1. silver copper aluminum hydride (AgCuAl2H4) in I-4, Ag vacancy (V_{Ag}): ML-HSE06 (remark: further charges may be stable) transition level above valence band (0/-1) 0.27 eV
2. Cu5Ga6Mn3S16Y in P-1: ML-r2SCAN energy of formation -0.88 eV/atom
3. Al6CrSe5Si3 in I-42d, Si self-interstitial (Si_{i}): ML-HSE06 (remark: further charges may be stable) transition level above valence band (+1/0) 0.89 eV
4. intermetallic Y4Rh2In5(001) surface in P2/m: ML-RPBE adsorption energy of O by RPBE -1.64 eV
5. tetragonal Ga2AsP (100) [zincblende (110)]/cuprite cuprous oxide (110) junction: ML-r2SCAN+rVV10 with HSE06 band edges valence offset (film less substrate) 0.31 eV
6. interface of β-(In0.25Ga0.75)2O3 with β-Al0.5In0.25Ga1.25O3, coherently strained to (−201)-oriented β-Al1.25In0.5Ga0.25O3: an ML model of a dielectric-dependent hybrid with spin–orbit coupling (remark: this method failed a lab check) hole barrier from the first layer into the second 0.15 eV
7. titanium (0001)/1L-arsenene junction: ML-r2SCAN+rVV10 with HSE06 band edges (remark: this method failed a lab check) electron barrier 1.14 eV
8. intermetallic BaZn4Au in F-43m: ML-r2SCAN energy of formation -0.17 eV/atom